Neural-network predictions for known or invented materials

formula & symmetry & functional & result \\
\hline
Sr$_3$NiH & Cmcm, #63 & ML-r²SCAN & density ρ 3.45 g/cm³ \\
K$_8$Gd$_8$ZnCd$_7$O$_{24}$ & P1, #1 & ML-r2SCAN+U shifted to the HSE06 gap & direct absorption edge (α = 10 μm⁻¹) 4.71 eV \\
Tl$_{14}$Cd$_2$In$_2$SbS$_7$ & F$\bar{4}$3m, #216 & ML-r2SCAN+rVV10 & R at the reflectance dip 36.7 % \\
RaVF5 & P63cm & ML-r2SCAN+U & v$_m$ 2.24 km s⁻¹ \\